Estimated by a model fitted to DFT

compound & functional & remark & ideal work of separation [J m⁻²] \\
\hline
R-3c AlF3(01-12) on I-42d SiO2(001) & estimated r2SCAN+rVV10 & - & 2.7 \\
YGe$_{3}$(001)/Co$_{2}$MnGa(100) stack & estimated r2SCAN+rVV10 & - & 3.3 \\
BaAg$_{5}$(0001)/β-W(100) stack & estimated r2SCAN+rVV10 & - & 2.8 \\
Pbcn Rh2O3(100) on P4/nmm CaHBr(001) & estimated r2SCAN+rVV10 & - & 0.8 \\
ZnSnP$_{2}$(110)/CuInSe$_{2}$(110) stack & estimated r2SCAN+rVV10 & - & 1.5 \\
P63/mmc Ta2AlC(0001) on Pm-3m SrMg(100) & estimated r2SCAN+rVV10 & - & 2.6 \\
Pm-3m Ni3Si(111) on I4/mcm Nb5Ge3(110) & estimated r2SCAN+rVV10 & - & 4.1 \\
In(101)/NaLuS$_{2}$(10-14) stack & estimated r2SCAN+rVV10 & this method failed a lab check: work of separation & 0.5 \\
P21/c Ag2SiS3(001) on P-4m2 InGaSb2(100) [zincblende (110)] & estimated r2SCAN+rVV10 & - & 0.5 \\
C2/m Y2Si2O7(010) on R-3m CuRhO2(10-14) & estimated r2SCAN+rVV10 & - & 1.1 \\
P63/mmc Hf2S(0001) on Pm-3m LaZn(111) & estimated r2SCAN+rVV10 & - & 2.6 \\
R-3m SrNiF6(11-20) on P63/mmc InGaO3(10-10) & estimated r2SCAN+rVV10 & - & 0.6 \\
Ir$_{3}$Ge$_{7}$(100)/ScSe(100) stack & estimated r2SCAN+rVV10 & - & 1.7 \\
P21/c Pb2O3(10-1) on P42/mnm MnO2(100) & estimated r2SCAN+rVV10 & - & 1.2 \\
Hf(10-10)/CoSi$_{2}$(111) stack & estimated r2SCAN+rVV10 & - & 4 \\
BaMoO$_{3}$(110)/FeRh(110) stack & estimated r2SCAN+rVV10 & - & 2 \\
Ta$_{3}$AlC$_{2}$(0001)/NiSi$_{2}$(111) stack & estimated r2SCAN+rVV10 & - & 3.8 \\
I4/mmm Gd2BiO2(103) on Pm-3m MgAu(111) & estimated r2SCAN+rVV10 & - & 1.2 \\
Mo$_{3}$B$_{2}$(201)/CoSi(100) stack & estimated r2SCAN+rVV10 & - & 3.8 \\
hexagonal La(0001)/TaS$_{3}$(10-1) stack & estimated r2SCAN+rVV10 & - & 2.6 \\
Fm-3m La(110) on R-3c PrAlO3(11-20) & estimated r2SCAN+rVV10 & this method failed a lab check: work of separation & 2.1 \\
Fd-3m LiZn(111) on Pm-3n Nb3Pt(111) & estimated r2SCAN+rVV10 & - & 3 \\
P63/mmc Pt2Si3(0001) on Pm-3n V3Ge(111) & estimated r2SCAN+rVV10 & - & 4.5 \\
Ni(111) on Ti$_{2}$N(110) (anti-rutile type) & estimated r2SCAN+rVV10 & this method has passed no lab check, and failed one on pairs that react & 3.9 \\
C2/m NbAs2(10-1) on P63/mmc Mo2GaC(10-12) & estimated r2SCAN+rVV10 & - & 2 \\
NbSb$_{2}$(10-1)/Ir$_{3}$Si(001) stack & estimated r2SCAN+rVV10 & - & 2.9 \\
I4/mmm ZrH2(101) on P63/mmc AgAlO2(10-10) & estimated r2SCAN+rVV10 & this method failed a lab check: work of separation & 1.6 \\
TiSi$_{2}$(001) [Cmcm]/PdGe(111) stack & estimated r2SCAN+rVV10 & - & 2.8 \\
LaZn(110)/LaNi$_{2}$(111) stack & estimated r2SCAN+rVV10 & - & 1.8 \\
P-6m2 TaN(11-20) on P41212 TeO2(101) & estimated r2SCAN+rVV10 & this method failed a lab check: work of separation & 3.4 \\
Ag(100)/LaSeF(10-14) stack & estimated r2SCAN+rVV10 & this method failed a lab check: work of separation & 0.9 \\
P-4m2 AlGaAs2(001) [zincblende (100)] on Pnma SrZrO3(010) & estimated r2SCAN+rVV10 & - & 1.4 \\